Machine-learning estimates, not calculations

{"compound": "P4/mbm Hf3Si2(100) on Pnma PtSi(011)", "method": "ML-r2SCAN+rVV10", "work of interfacial separation [J/m2]": 3.5}